Surrogate-model predictions

Formula & Space group & Case & Functional & Remark & Result \\
\hline
C-type O3Sc2 & - & complex of a titanium-on-scandium substitution and an indium-on-scandium substitution (Ti_Sc–In_Sc) & estimated DFT-HSE06 & shallow levels aren't counted & trap level Et − Ev (0/1-) 4.96 eV \\
O4SiZr & I41/amd, tetragonal & complex of a niobium-on-zirconium substitution and a carbon-on-oxygen substitution (Nb_Zr–C_O) & estimated DFT-HSE06 & shallow levels aren't counted & trap level Et − Ev (1+/0) 2.94 eV \\
C & Fd-3m & As on C's site next to Zr on C's site & ML-DFT-HSE06 & shallow levels aren't counted & trap level Et − Ev (0/1-) 4.72 eV \\
monoclinic HfO2 & - & complex of a native oxygen interstitial and a lanthanum-on-hafnium substitution (O_i–La_Hf) & surrogate DFT-HSE06 & shallow levels aren't counted & trap level Et − Ev (2+/1+) 0.45 eV \\
bixbyite O3Y2 & - & complex of an interstitial nitrogen atom and a silicon-on-yttrium substitution (N_i–Si_Y) & surrogate DFT-HSE06 & shallow levels aren't counted & trap level Et − Ev (0/1-) 3.73 eV \\
Ge-I & - & complex of yttrium on a lattice site and gallium on a lattice site (Y_Ge–Ga_Ge) & estimated DFT-HSE06 & shallow levels aren't counted & trap level Et − Ev (1-/2-) 0.44 eV \\
alpha-Al2O3 & R-3c & As on Al's site next to Hf on Al's site & surrogate DFT-HSE06 & shallow levels aren't counted & trap level Et − Ev (1-/2-) 7.06 eV \\
argutite (GeO2) & - & complex of an interstitial lithium atom and a lutetium-on-germanium substitution (Li_i–Lu_Ge) & ML-DFT-HSE06 & shallow levels aren't counted & trap level Et − Ev (1+/0) 0.32 eV \\
low quartz (O2Si) & - & complex of an interstitial copper atom and a nitrogen-on-oxygen substitution (Cu_i–N_O) & ML-estimated DFT-HSE06 & shallow levels aren't counted & trap level Et − Ev (0/2-) 6.98 eV \\
diamond cubic Si & - & complex of an interstitial copper atom and tellurium on a lattice site (Cu_i–Te_Si) & ML-predicted DFT-HSE06 & shallow levels aren't counted & trap level Et − Ev (2+/1+) 0.32 eV \\
2H-AlN & - & complex of an interstitial lithium atom and an interstitial carbon atom (Li_i–C_i) & ML-estimated DFT-HSE06 & shallow levels aren't counted & trap level Et − Ev (2+/1+) 1.64 eV \\
beta-Si3N4 & P63/m & Sr on Si's site next to interstitial Li & ML-predicted DFT-HSE06 & shallow levels aren't counted & trap level Et − Ev (0/1-) 1.54 eV \\
2H-S2W & P63/mmc, hexagonal & complex of a magnesium-on-tungsten substitution and a calcium-on-tungsten substitution (Mg_W–Ca_W) & ML-DFT-HSE06 & shallow levels aren't counted & trap level Et − Ev (0/1-) 0.52 eV \\
zinc-blende GeSi & F-43m, cubic & complex of an interstitial manganese atom and a vacancy on the silicon sublattice (Mn_i–V_Si), an ordered alloy & ML-estimated DFT-HSE06 & shallow levels aren't counted & trap level Et − Ev (1-/2-) 1 eV \\
bromellite (BeO) & - & complex of a zinc-on-beryllium substitution and a cadmium-on-beryllium substitution (Zn_Be–Cd_Be) & ML-DFT-HSE06 & shallow levels aren't counted & trap level Et − Ev (0/2-) 8.13 eV \\
cubic In2O3 & - & complex of a tellurium-on-oxygen substitution and a boron-on-indium substitution (Te_O–B_In) & ML-estimated DFT-HSE06 & shallow levels aren't counted & trap level Et − Ev (6+/4+) 0.62 eV \\
2H-WSe2 & P63/mmc & Ni on W's site next to P on Se's site & ML-DFT-HSE06 & shallow levels aren't counted & trap level Et − Ev (1-/2-) 1.16 eV \\
4H-SiC & P63mc & F on Si's site next to P on Si's site & surrogate DFT-HSE06 & shallow levels aren't counted & trap level Et − Ev (3+/2+) 0.08 eV \\
wurtzite OZn & P63mc, hexagonal & complex of an interstitial lithium atom and an interstitial carbon atom (Li_i–C_i) & ML-predicted DFT-HSE06 & shallow levels aren't counted & trap level Et − Ev (3+/2+) 0.55 eV \\
wurtzite GaN & P63mc, hexagonal & complex of a zinc-on-gallium substitution and a copper-on-gallium substitution (Zn_Ga–Cu_Ga) & ML-DFT-HSE06 & shallow levels aren't counted & trap level Et − Ev (1-/2-) 1.15 eV \\
h-BN & - & complex of an interstitial beryllium atom and a tungsten-on-boron substitution (Be_i–W_B) & estimated DFT-HSE06 & shallow levels aren't counted & trap level Et − Ev (1+/0) 4.34 eV \\
monoclinic ZrO2 & P21/c & Ti on Zr's site next to Ti on Zr's site & surrogate DFT-HSE06 & shallow levels aren't counted & trap level Et − Ev (2+/1+) 0.25 eV \\
monoclinic Ga2O3 & - & complex of a copper-on-gallium substitution and an aluminum-on-gallium substitution (Cu_Ga–Al_Ga) & ML-predicted DFT-HSE06 & shallow levels aren't counted & trap level Et − Ev (0/1-) 1.74 eV \\
sinoite (N2OSi2) & - & complex of an interstitial manganese atom and a molybdenum-on-silicon substitution (Mn_i–Mo_Si) & ML-DFT-HSE06 & shallow levels aren't counted & trap level Et − Ev (2+/1+) 1.65 eV \\